Machine-learning estimates, not calculations

P42/nmc Zn3P2(001) on P21/c NdS2(100)
functional: surrogate r2SCAN+rVV10
work of separation (WoS): 0.88 J/m2